Surrogate-model predictions

W (100) [Im3̄m]/PtSe₂ (0001) [P3̄m1] by estimated r2SCAN+rVV10 → work of separation 2.6 J/m2
Na (111) [Im3̄m]/ZrSe₂ (0001) [P3̄m1] by estimated r2SCAN+rVV10 (remark: this method failed a lab check: work of separation) → work of separation 1.1 J/m2
PbI₂ (0001) [P6₃mc] [4H polytype]/GaAs (111)A [F4̄3m] by estimated r2SCAN+rVV10 → work of separation 0.2 J/m2
I4/mmm MoSi2(001) on R-3m Ba2PCl(10-14) by estimated r2SCAN+rVV10 (remark: this method failed a lab check: work of separation) → work of separation 1.2 J/m2
ZrSi (111) [Cmcm]/Mo (100) [Im3̄m] by estimated r2SCAN+rVV10 → work of separation 4.1 J/m2
Pm-3m YPt3(111) on I4/mcm Pt3Ge(101) by estimated r2SCAN+rVV10 → work of separation 3.4 J/m2
BiOI (001) [P4/nmm]/Ba₃TiS₅ (001) [I4/mcm] by estimated r2SCAN+rVV10 → work of separation 0.3 J/m2
LaCuOSe (102) [P4/nmm]/Ca₄P₂O (110) [I4/mmm] by estimated r2SCAN+rVV10 → work of separation 0.9 J/m2
Cu₃NbSe₄ (110) [P4̄3m]/MgAl₂O₄ (110) [Fd3̄m] by estimated r2SCAN+rVV10 → work of separation 1 J/m2
LaZn (110) [Pm3̄m]/Rb₂S₃ (010) [Cmc2₁] by estimated r2SCAN+rVV10 (remark: this method failed a lab check: work of separation) → work of separation 2.5 J/m2
Ta₂C (011̄1) [P3̄m1]/Co₂MnSi (110) [Fm3̄m] by estimated r2SCAN+rVV10 → work of separation 3.8 J/m2
Cmc21 Gd3GaO6(110) on P63/mmc CaIn2P2(0001) by estimated r2SCAN+rVV10 → work of separation 0.8 J/m2
NbRh₃ (111) [Pm3̄m]/BaS (100) [Fm3̄m] by estimated r2SCAN+rVV10 (remark: this method failed a lab check: work of separation) → work of separation 1.4 J/m2
P63/mmc WB2(0001) on P-421m BaS3(100) by estimated r2SCAN+rVV10 (remark: this method failed a lab check: work of separation) → work of separation 4.2 J/m2
P63/mmc PtSb(10-11) on Pm-3m BaMoO3(100) by estimated r2SCAN+rVV10 → work of separation 1.4 J/m2
Ca₂Nb₂O₇ (110) [Fd3̄m]/NaBr (110) [Fm3̄m] by estimated r2SCAN+rVV10 → work of separation 0.4 J/m2